Surrogate-model predictions

compound  space group  system  functional  result
BN  F-43m  In_B-Zr_B pair  surrogate HSE06  binding energy associated with In_B(0) + Zr_B(+1) → In_B–Zr_B(+1) 0.02 eV
cubic Sc2O3  -  Fe_Sc substitutional defect and a vacant O site side by side  estimated HSE06  stabilization energy of the pair in Fe_Sc(-1) + v_O(0) → Fe_Sc–v_O(-1) 0.75 eV
hafnon, HfSiO4  -  interstitial N and the F interstitial on neighbouring sites  surrogate HSE06  association energy for F_i(0) + N_i(+3) → F_i–N_i(+3) 1.17 eV
theta-Al2O3  -  yttrium on the aluminum site paired with a V_O vacancy  surrogate HSE06  binding energy when E_F lies at the conduction band's bottom 1.02 eV
silicon  -  tellurium at a silicon site next to a copper interstitial  ML-HSE06  pair binding energy (Te_Si(+1) + Cu_i(+1) → Te_Si–Cu_i(+2)) -0.11 eV
monoclinic HfO2  -  Ni at an interstitial site adjacent to La occupying one Hf site  ML-predicted HSE06  binding energy (positive if they attract) (La_Hf(-1) + Ni_i(-2) → La_Hf–Ni_i(-3)) 0.09 eV
HfZrO4  Pc  single I atom replacing O next to Ga at a site normally held by Hf, an ordered alloy  ML-estimated HSE06  charge-neutral pair binding energy 5.63 eV
wurtzite GaN  P63mc  N at a Ga site paired with a vacant N site  surrogate HSE06  pair binding energy (N_Ga(+1) + v_N(+1) → N_Ga–v_N(+2)) 1.31 eV
anatase TiO2  -  nearest-neighbor pair of Y replacing a Ti atom and S substituting for O  ML-HSE06  binding energy (positive if they attract) (S_O(+2) + Y_Ti(-1) → S_O–Y_Ti(+1)) 0.26 eV
zinc-blende ZnS  -  Be on the Zn site next to Mn replacing a Zn atom  ML-estimated HSE06  binding energy with the Fermi level at the valence band's top 0.08 eV
orthorhombic Si2N2O  -  Na_Si-Re_Si pair  ML-estimated HSE06  binding energy associated with Na_Si(-3) + Re_Si(-1) → Na_Si–Re_Si(-4) -1.24 eV
4H-SiC  P63mc  interstitial Co next to interstitial Ni  ML-HSE06  binding energy of the pair in charge state -1 0.96 eV
zincite (ZnO)  -  B_Zn-N_i complex  estimated HSE06  binding energy (positive if they attract) (B_Zn(+1) + N_i(+2) → B_Zn–N_i(+3)) 0.19 eV
molybdenite (MoS2)  P63/mmc  substitutional silver on the molybdenum sublattice next to chlorine in place of one sulfur atom  ML-predicted HSE06  energy gain upon Ag_Mo(-2) + Cl_S(+1) → Ag_Mo–Cl_S(-1) 1.63 eV
monoclinic ZrO2  P21/c  complex of an extra Cr atom between lattice sites and substitutional Ti on the Zr site at nearest-neighbour separation  ML-estimated HSE06  complex binding energy, Ti_Zr(+1) + Cr_i(+3) → Ti_Zr–Cr_i(+4) 0.26 eV
zinc-blende InP  F-43m  Al on the In sublattice and one Ga atom in place of a host P atom on neighbouring sites  surrogate HSE06  binding energy (positive if they attract) (between neutral defects) 0.22 eV